Estimated by a model fitted to DFT

At the estimated r2SCAN+rVV10 level, I4/mcm Cr5B3(001) on F-43m GaP(100) (remark: this method failed a lab check: work of separation) shows a work of separation W_sep of 4.03 J/m2.
At the estimated r2SCAN+rVV10 level, Ti2GaC(0001) on top of Hf(0001) shows a work of separation W_sep of 4.41 J/m2.